Estimates for ideal, clean interfaces

- R-3c Zr3O(11-23) on Pbam Y4C5(010): ML-estimated r²SCAN+rVV10 interface separation energy 3.5 J/m^2